{"formula": "orthorhombic Cs4KNa2H7", "sg": "Aea2", "xc": "ML-r2SCAN+rVV10", "estimated band gap [eV]": 2.99}
{"formula": "monoclinic Cr11Ti3N14", "sg": "C2", "xc": "ML-DFT-r2SCAN", "shear modulus [GPa]": 182}
{"formula": "Zn0.8125Mg0.1875S0.125Se0.875–Ge0.875Si0.125 heterointerface, strained to Si0.84Ge0.16 (001)", "xc": "ML-HSE06 with spin–orbit coupling", "remark": "this method failed a lab check", "hole barrier from the first layer into the second [eV]": -1.63}
{"formula": "amorphous Mg43Si9Te48", "xc": "ML-r2SCAN+rVV10", "remark": "a learned potential made the glass", "formation energy [eV/atom]": -0.73}
{"formula": "monoclinic Al(OH)3 (aluminum hydroxide)", "sg": "P21/c", "case": "(012) surface plane, from the bulk band edges", "xc": "ML-DFT-HSE06", "ionization energy [eV]": 8.26}
{"formula": "glassy 57.1ZnO-37GeO2-5.8Ga2O3 (mol%)", "xc": "ML-r2SCAN+rVV10", "remark": "a learned potential made the glass", "formation energy [eV/atom]": -1.70}
{"formula": "amorphous Zn60Ga26Sb14 oxide", "xc": "ML-r2SCAN+rVV10", "remark": "a learned potential made the glass", "formation energy [eV/atom]": -1.71}
{"formula": "orthorhombic SrCr2Te4", "sg": "Pmna", "xc": "ML-DFT-HSE06", "estimated band gap [eV]": 0.46}
{"formula": "Sc6MoPt", "sg": "I4/mmm", "case": "(112) surface", "xc": "ML-DFT-r2SCAN", "surface energy [J/m²]": 1.32}
{"formula": "Pm-3m TiTc(110) on P-4m2 InGaSb2(100) [zincblende (110)]", "xc": "ML-r2SCAN+rVV10 with HSE06 band edges", "remark": "this method failed a lab check", "electron barrier [eV]": -0.18}
{"formula": "rhombohedral Bi2MgSnO6", "sg": "R3", "xc": "ML-r2SCANh", "electronic permittivity": 4.94}
{"formula": "Sc9Ga2BiTe18", "sg": "P-1", "case": "Sc vacancy, in the growth that favours it most", "xc": "ML-r2SCAN with HSE06 band edges", "remark": "further charges may be stable", "formation energy with Fermi level in mid gap [eV]": 0.92}
{"formula": "cubic ZnGa2O4(100) with a trigonal CaMg2Sb2(0001) overlayer", "xc": "ML-r2SCAN+rVV10 with HSE06 band edges", "valence offset (film less substrate) [eV]": 3.79}
{"formula": "cubic Y3Sr", "sg": "Pm-3m", "xc": "ML-DFT-r2SCAN", "bulk modulus [GPa]": 28.8}
{"formula": "Sn21Sb3Au16", "sg": "Pnma", "xc": "ML-DFT-HSE06", "estimated band gap [eV]": 0.00}
{"formula": "orthorhombic SrVO3", "sg": "Pnma", "case": "(210) surface plane", "xc": "ML-DFT-r2SCAN", "work function [eV]": 3.68}
{"formula": "orthorhombic Sr2FeCrO5", "sg": "Pmc21", "xc": "ML-HSE06, on the structure from r2SCAN+U", "electronic permittivity": 4.36}
{"formula": "tetragonal NiCu2Sn6", "sg": "P4bm", "case": "(112) surface plane", "xc": "ML-RPBE", "adsorption energy of CH3 by RPBE [eV]": 0.98}
{"formula": "glassy Ca0.59Hf0.41O0.75N0.44", "xc": "ML-r2SCAN+rVV10", "remark": "a learned potential made the glass", "density [g/cm³]": 5.74}
{"formula": "tetragonal ThMn2Si2", "sg": "I4/mmm", "case": "neutral thorium-site vacancy (V_{Th}), in the thorium-rich limit", "xc": "ML-DFT-r2SCAN", "formation energy [eV]": 4.45}
{"formula": "SrMg6Lu6Ti2O20", "sg": "R-3", "xc": "ML-r2SCAN+U", "bulk modulus [GPa]": 151}
{"formula": "Sn in the Mo matrix (T = 850 K)", "xc": "ML-DFT-r2SCAN", "free energy of segregation to grain boundaries [eV]": -0.89}
{"formula": "hexagonal Ru(0001)/rhombohedral NdAlO3(11-20)", "xc": "ML-r2SCAN+rVV10", "remark": "this method failed a lab check", "work of separation [J/m²]": 1.49}
{"formula": "ZrNb6", "sg": "R-3", "case": "(40-41) surface", "xc": "ML-DFT-r2SCAN", "work function [eV]": 3.83}
{"formula": "trigonal La2O2S(0001) with a 3R-CuCrO2(1-102) overlayer", "xc": "ML-r2SCAN+rVV10 with HSE06 band edges", "valence offset (film less substrate) [eV]": 0.84}
{"formula": "monoclinic Cu2MgSi4O12", "sg": "P21", "xc": "ML-DD-r2SCANH with spin-orbit coupling", "estimated band gap [eV]": 3.53}
{"formula": "orthorhombic Y2Cu3", "sg": "Immm", "xc": "ML-DFT-r2SCAN", "shear modulus [GPa]": 21.0}
{"formula": "VPt contact to AlGaN2(0001)", "xc": "ML-r2SCAN with HSE06 band edges", "remark": "this method failed a lab check", "electron barrier [eV]": 1.91}
{"formula": "tetragonal CsIn2AsSe2", "sg": "P-4m2", "xc": "ML-r2SCAN+rVV10", "formation energy [eV per atom]": -0.85}
{"formula": "orthorhombic CdAl2Te4", "sg": "Pnma", "xc": "ML-r2SCAN, quasi-harmonic to first order", "mean linear thermal expansion at 300 K by r2SCAN [10⁻⁶/K]": 9.6}
{"formula": "monoclinic Ni2Pd3O8", "sg": "C2/m", "xc": "ML-DFT-r2SCAN", "bulk modulus [GPa]": 146}
{"formula": "cubic Cu (copper)", "sg": "Fm-3m", "case": "dilute limit of Te doping", "xc": "ML-DFT-r2SCAN", "heat of solution from its element [eV]": 1.29}